Estimates, from a fitted model

# ML-estimated enthalpy of formation [eV/atom]; ML-estimated average atomic volume [Å³]
Co₂Zr₃O₈ -2.97 11.71
CdBi2Pd2O6 -1.06 14.21
TlAgS₂ (I4̄2d) -0.19 25.1
CeSi₃ -0.54 18.33
LaTa 0.11 26.8
CdSeO₄ -1.09 13.36
MnNO₂ -0.98 12.28
Nd₃SbO₃ -3.00 20.6
ScCo₃As₃P -0.63 14.30
Ti4Pb0.4Si0.6 -0.33 17.15
Sm0.7Y0.3CoO2.982 -2.62 10.62
CeCd₂ -0.35 25.9
GaFe₈N₉ -0.21 10.05
WIr2O6 (P42/mnm) -1.35 10.88
Nb4Sn -0.15 18.39
CoH2 0.03 5.79
Rb₄CuBr₆ -1.60 35.2
KReS₄ -0.67 25.6
Cs₂RbLaCl₆ (Fm3̄m) -2.45 38.9
Cd₂Ge 0.01 22.7
Fe₁.₇₇Si₁.₂₃N₄ -0.44 10.75
BIn₂ 0.10 18.61
Y2Se3 -2.14 27.8
In₂S -0.41 24.6
Zn₀.₇Dy₀.₃Cu₁.₉O₄ (Fd3̄m) -1.24 10.18
Zr₀.₅₂Nb₀.₄₈N (Fm3̄m) -1.60 11.19
KAuH2RuO5 -1.01 13.36
Sm₁.₉₉Eu₀.₀₁O₃ -3.78 15.53
Al₃SbO₇ -2.87 9.79
Lu₅Ni₂ -0.33 23.4
Ba0.95Sr0.05F2 -4.18 19.64
SeAs2 (Cc) -0.10 25.2